Estimated by a model fitted to DFT

Crystal	Space group	System	Method	Remark	Result
anatase TiO2	-	nearest-neighbour pair of substitutional Be on the Ti site and F substituting for O	surrogate HSE06	shallow levels aren't counted	+2/+1 charge-state transition energy above the VBM 0.68 eV
HfZrO4	Pc	Ta on Hf's site next to Te on O's site, an ordered alloy	ML-predicted HSE06	shallow levels aren't counted	+3/+1 level relative to the VBM 1.79 eV
β-Ga2O3	-	Zr substituting for Ga and Si occupying one O site side by side	ML-predicted HSE06	shallow levels aren't counted	ε(+1/-1) above the valence band maximum 3.17 eV
cubic ZnS	-	interstitial Cu next to interstitial H	surrogate HSE06	shallow levels aren't counted	+2/0 charge-state transition energy above the VBM 1.5 eV
fluorite CeO2	-	Cu on Ce's site next to interstitial Fe	surrogate HSE06	shallow levels aren't counted	thermodynamic charge transition level (+4/+3) from the valence band 0.19 eV
monoclinic HfO2	-	one Y atom in place of a host Hf atom and one Br atom in place of a host O atom side by side	ML-estimated HSE06	shallow levels aren't counted	ε(+4/+2) referenced to the valence band edge 0.2 eV
CuAu-I ordered InGaAs2	-	complex of one Ta atom in place of a host Ga atom and Sn at a site normally held by In at nearest-neighbour separation, an ordered alloy	ML-estimated HSE06	shallow levels aren't counted	thermodynamic +2/+1 level above the valence band 0.35 eV
zinc-blende SiGe	-	B_Si-W_Ge complex, an ordered alloy	estimated HSE06	shallow levels aren't counted	thermodynamic charge transition level (0/-1) from the valence band 1.08 eV
zinc-blende GaSb	-	complex of Sc on the Ga site and interstitial Cr	ML-predicted HSE06	shallow levels aren't counted	transition level above valence band (+2/+1) 0.01 eV
monoclinic ZrO2	-	C substituting for Zr beside Be at a Zr site	ML-predicted HSE06	shallow levels aren't counted	(+1/0) level measured from the valence band maximum 0.92 eV
zircon, ZrSiO4	-	N_O-Sc_Si pair	ML-estimated HSE06	shallow levels aren't counted	thermodynamic charge transition level (0/-1) from the valence band 2.34 eV
bulk hexagonal BN	-	Fe substituting for B as a nearest neighbour of substitutional Cl on the N site	ML-estimated HSE06	shallow levels aren't counted	transition level above valence band (0/-1) 4.83 eV
rock-salt MgO	-	Sc-on-Mg substitution paired with interstitial N at nearest-neighbour distance	ML-estimated HSE06	shallow levels aren't counted	thermodynamic charge transition level (+3/+2) from the valence band 0.56 eV
antiferrodistortive SrTiO3	-	La_Sr-Se_O complex	surrogate HSE06	shallow levels aren't counted	thermodynamic charge transition level (+3/+1) from the valence band 1.28 eV
bixbyite In2O3	Ia-3	Lu_In substitutional defect next to Al occupying one In site	estimated HSE06	shallow levels aren't counted	transition level for +1/0 relative to the VBM 0.51 eV
θ-Al2O3	C2/m	Ti on Al's site next to interstitial vanadium (V, which isn't a vacancy)	ML-HSE06	shallow levels aren't counted	transition level above valence band (+2/+1) 3.1 eV